Calculated results with some random noise added

Formula, Symmetry, System, Method, (3-/2-) defect level above the top of the valence band [eV]
monoclinic hafnium oxide, P2₁/c, substitutional tantalum on the hafnium site next to substitutional magnesium on the hafnium site, approximate HSE06 hybrid DFT, 5.74